At the ML-HSE06 level, a Fe substitutional on Sc in rhombohedral ScInO₃ (space group R3̄) (remark: further charges may be stable) shows a transition level above valence band (0/-1) of 3.61 eV.
At the ML-r²SCAN level, orthorhombic Li₅Ca₃Be₂As₅ (space group Pbca) shows an electronic permittivity by r2SCAN of 7.99.
At the ML-r²SCAN+rVV10 level, trigonal LiAlHO (space group P3) shows a formation energy of -1.55 eV/atom.
According to ML-r²SCAN+rVV10 with HSE06 band edges, P-3m1 HfTe2(0001) on Pnma SrTa2O6(101) (remark: this method failed a lab check) has an electron barrier of 3.15 eV.
According to ML-r²SCAN+rVV10, glassy W₁₅B₅₀N₂₄O₁₁ (at.%, 2.638 g/cc) (remark: a learned potential made the glass) has a formation energy of -0.72 eV/atom.
At the ML-r²SCAN level, a-Si–B–Y–Nb–O–N (18.8 at.% Si, 9.6 at.% B, 4.4 at.% Y, 4.1 at.% Nb, 51.8 at.% O and 11.4 at.% N) (remark: a learned potential made the glass) shows a static dielectric constant of 7.30.
According to ML-r²SCAN, tetragonal ScCrPt₆ (space group P4/mmm) has a bulk modulus of 227 GPa.
At the ML-r²SCAN+rVV10 with HSE06 band edges level, a hexagonal Hf(0001) contact on lorándite TlAsS₂(001) (remark: this method failed a lab check) shows an electron barrier of 1.14 eV.